Estimates, from a fitted model

Does anyone have the ML-estimated Debye temperature of Hf₀.₁Nb₀.₉ handy?
It's 247 K.

Does anyone have the ML-estimated Debye temperature of Ho₂Ga₄NiGe₂ handy?
It's 269 K.

Does anyone have the ML-estimated Debye temperature of Ca₅Bi₄ handy?
It's 140 K.

Does anyone have the ML-estimated Debye temperature of HfCuSi handy?
It's 358 K.

Does anyone have the ML-estimated Debye temperature of Tc₇Ce₃ handy?
It's 182 K.

Does anyone have the ML-estimated Debye temperature of NbNi₄ handy?
It's 372 K.

Does anyone have the ML-estimated Debye temperature of Eu₁₁Pd₄In₉ handy?
It's 199 K.